Formula	Symmetry	Case	Method	Result
Ni1 Pd2 S2	Ibam	-	ML-r²SCAN	Fermi-surface rms average of vF 3.21 ×10⁵ m/s
S7 Si2 Y2	Immm	300 K	ML-r²SCAN	phonon thermal conductivity (κph) 1.51 W m-1 K-1
CoInAs	Pmn21	-	ML-r²SCAN	electrical resistivity times electron MFP 23.7 ×10⁻¹⁶ Ω m²
La2S3	Fddd	at 300 K	ML-r²SCAN	percentage of lattice thermal conductivity from wave-like tunnelling 8.0